Surrogate-model predictions for known or invented materials:

compound & symmetry & case & functional & remark & result \\
\hline
rhombohedral GdCuO$_{2}$ & No. 166 & - & ML-r2SCAN & - & effective mass (holes) 3.1 m_e \\
monoclinic magnesium selenate (MgSeO$_{4}$) & No. 11 & (10$\bar{1}$) slab, from the bulk band edges & ML-r2SCAN & - & ionization potential (IP) 8.7 eV \\
a-Hf$_{0.9}$Si$_{0.1}$O$_{2}$/4H-SiC interface & - & - & ML-r2SCAN with hybrid band edges & a learned potential made the glass; this method failed a lab check & conduction-band offset ΔE$_{c}$ (barrier for electrons) 1.1 eV \\
amorphous SrO-TeO$_{2}$-P$_{2}$O$_{5}$ (37 mol% TeO$_{2}$ and 15.6 mol% P$_{2}$O$_{5}$, balance SrO) & - & - & ML-r2SCAN+rVV10 & a learned potential made the glass & formation energy -2.4 eV/atom \\
Ca3LaIr & C2/m & - & ML-r2SCAN & - & predicted bandgap 0.0 eV \\
rhombohedral manganese orthovanadate (Mn$_{3}$V$_{2}$O$_{8}$) & No. 166 & (02$\bar{2}$1) slab & ML-r2SCAN & - & ionization potential (IP) 6.0 eV \\
PbHfO$_{3}$/SrSnO$_{3}$ heterostructure, strained to SrTiO$_{3}$ (001) & - & - & an ML model of a dielectric-dependent hybrid with spin–orbit coupling & this method failed a lab check & CBM of the second layer relative to the first layer 0.0 eV \\
crystalline Nb$_{3}$TiN$_{4}$/a-SiO$_{2}$ stack & - & - & ML-r2SCAN & a learned potential made the glass; this method failed a lab check & effective work function of the metal on the dielectric 3.8 eV \\
tetragonal WO$_{3}$(N$_{2}$O$_{4}$) & No. 113 & - & ML-GW (G0W0@r2SCAN) & - & predicted bandgap 4.5 eV \\
BiSbTe3 & P2/m & Sn on Bi's site & ML-r2SCAN+rVV10 with HSE06 band edges & further charges may be stable & (0/-1) thermodynamic transition level above the valence band edge 0.0 eV \\
tetragonal bismuth niobate (BiNbO$_{4}$) & No. 109 & (100) slab & ML-r2SCAN & - & E$_{surf}$ 0.4 J m⁻² \\
amorphous As$_{45}$Se$_{25}$S$_{23}$Ga$_{7}$ & - & - & ML-HSE06 & a learned potential made the glass & predicted band gap excluding tail states 2.1 eV \\
monoclinic Y$_{6}$Al$_{5}$Zn$_{2}$Ga$_{8}$Pd$_{5}$ & No. 10 & - & ML-r2SCAN & - & ħω_p 3.4 eV \\
AlAs/MgS$_{1-x}$O$_{x}$ (x = 0.5) heterostructure, strained to Hg$_{0.0625}$Zn$_{0.9375}$S (110) & - & - & ML-HSE06 with spin–orbit coupling & this method failed a lab check & VBM of the first layer relative to the second layer 1.9 eV \\
Sb$_{3}$Zr/a-Al$_{2}$O$_{3}$ stack & - & - & ML-r2SCAN & a learned potential made the glass & rigid work of separation 0.5 J m⁻² \\
hexagonal WNb$_{3}$ & No. 194 & (0001) slab & an ML model of the study of adsorption in HSE06 (starting from r2SCAN's structures) & - & S adsorption energy (HSE06) -3.3 eV \\
cubic LaPd$_{3}$(111) contact on orthorhombic BaCu$_{2}$Se$_{2}$(001) & - & - & ML-r2SCAN+rVV10 with HSE06 band edges & this method failed a lab check & E$_{c}$ − E$_{F}$ at the interface 1.0 eV \\
Sr4LaB5Se10O3 & P3m1 & - & ML-HSE06 & - & optical permittivity ε$_{opt}$ 4.6 \\
O-terminated diamond(100) contacted by ZrNi$_{2}$Ga & - & - & ML-r2SCAN with HSE06 band edges & this method failed a lab check & E$_{c}$ − E$_{F}$ at the interface 3.3 eV \\
monoclinic Sc$_{6}$SiAg$_{10}$Se$_{9}$ & No. 11 & - & ML-r2SCAN & - & ħω_p 2.0 eV \\
orthorhombic Sc$_{5}$As$_{4}$Te & No. 71 & As and Te on each other's sites, charge: 0 & ML-r2SCAN & - & swap energy ΔE$_{swap}$ for two nearby atoms -0.2 eV \\
C14H19NO4 & P-1 & - & ML-HSE06 & - & predicted bandgap 4.1 eV \\
CdAlSbTe & R3m & - & ML-r2SCAN & - & r2SCAN electronic dielectric constant 9 \\
hexagonal KGe$_{2}$O$_{2}$V & No. 187 & (0001) slab & ML-r2SCAN & - & E$_{surf}$ 0.4 J m⁻² \\